Estimates, from a fitted model

Columns: ML-estimated electron affinity [eV]; ML-estimated thermal conductivity [W/(cm K)]
Al₀.₆B₀.₄N, 1.26 0.252
KAu, 2.02 0.0494
ZnH₂C₂ClN₃ (space group No. 14), 2.76 0.0173
Li₂GeC₄I₂N₄, 2.98 0.0174
TbZn₂B₃O₈, 2.03 0.0349
HSnC₂SeN₃, 3.56 0.0204
Ge₂Sc₂Se₇, 4.58 0.0169
TlI₃, 4.63 0.00444
As₀.₈₈P₀.₁₂, 4.17 0.0490
CsK₂Si₀.₀₃Sb₀.₉₇, 1.04 0.0058